Q: What does ML-r2SCAN with HSE06 band edges give for Cr incorporated on the Sb sublattice in half-Heusler yttrium platinum antimonide (remark: further charges may be stable)?
A: The acceptor ionization energy (0/-) is 0.2 eV.

Task: estimate the ML-r2SCAN result for Mg2MnF6 [P42/mnm].
Answer: electron band mass 0.6 mₑ

Task: estimate the ML-r2SCAN result for PtPdCo5Al [P-1] (remark: without LO-TO splitting).
Answer: maximum zone-center phonon frequency (no LO-TO splitting) 333 cm-1

Q: What does ML-r2SCAN+rVV10 give for the In4CdAs4Se (11-20) surface [R3m]?
A: The ionization potential (IP) is 5.2 eV.

Task: estimate the ML-r2SCAN result for amorphous As69Mn18Ta13 oxide (remark: a learned potential made the glass).
Answer: ΔE_form -2.0 eV atom⁻¹

Task: estimate the ML-HSE06 result for La2CdO4 [Cmce].
Answer: enthalpy of formation -2.8 eV atom⁻¹

Q: What does ML-r2SCAN give for the (100) surface of K2Ag(SCN)3 [P21/c] (from the bulk band edges)?
A: The ionization potential (IP) is 5.5 eV.

Task: estimate the ML-r2SCAN+rVV10 result for SnMoO4F2 [P21/m].
Answer: shear modulus 40 GPa

Task: estimate the ML-r2SCAN+rVV10 result for Y6Mg4U3Tl6HgS23 [P-1].
Answer: hole eff. mass 11 mₑ

Q: What does ML-r2SCAN with hybrid band edges give for a-AlO0.33N0.78 on a Ga2AsSb substrate (remark: a learned potential made the glass; this method failed a lab check)?
A: The conduction band offset (barrier for electrons) is 1.8 eV.

Q: What does ML-r2SCAN give for the SnZr6Si2 (110) surface [P4/ncc]?
A: The work function Φ is 3.6 eV.

Q: What does ML-r2SCAN and HSE06 give for Rb4K2CuSi2O8 [P42/mnm]?
A: The static dielectric constant is 7.

Task: estimate the ML-r2SCAN with HSE06 band edges result for F incorporated on the O sublattice in RbTaO3 (rubidium tantalate) [C2/m] (in the growth that favours it most) (remark: further charges may be stable).
Answer: formation energy (E_F = E_g/2) -1.0 eV

Task: estimate the ML-r2SCAN result for Rh7In3 [C2/m].
Answer: enthalpy of formation -0.2 eV atom⁻¹

Q: What does ML-r2SCAN give for the ScLu2N3 (0001) surface [P-3m1]?
A: The ionization potential (IP) is 3.4 eV.

Q: What does ML-r2SCAN+rVV10 with HSE06 band edges give for the orthorhombic PtGeSe(100)/cubic Si(100) interface, coincidence cell 3?
A: The VBM of PtGeSe relative to Si is -0.3 eV.

Q: What does ML-HSE06 give for AlAuPtCu [Pmmm]?
A: The predicted E_g is 0.0 eV.

Q: What does ML-r2SCAN+rVV10 give for the AlIn3Na4S8 (112) surface [Imm2]?
A: The E_surf is 0.6 J/m².

Q: What does ML-r2SCAN with HSE06's shift give for Sb16Se37As47 glass (remark: a learned potential made the glass; this method failed a lab check)?
A: The predicted Tauc gap is 1.1 eV.

Task: estimate the ML-r2SCANh result for SnLa16Si23O72 [Cm].
Answer: enthalpy of formation -3.3 eV atom⁻¹

Task: estimate the ML-HSE06 + SOC result for the MgSe/GaAs0.625Sb0.375 heterojunction (substrate: InP(001)) (remark: this method failed a lab check).
Answer: VBM of MgSe relative to GaAs0.625Sb0.375 -2.2 eV

Task: estimate the ML-r2SCAN with HSE06 band edges result for interstitial H in GaNbO4 (gallium niobate) [I41/a] (remark: further charges may be stable).
Answer: (+/0) CTL above the VBM 4.0 eV

Q: What does ML-r2SCAN+rVV10 give for C10H8Cl2GdN2 [Pban]?
A: The hole eff. mass is 4 mₑ.

Task: estimate the ML-r2SCAN result for Sr13Yb3 [Amm2].
Answer: unscreened plasma frequency 1.5 eV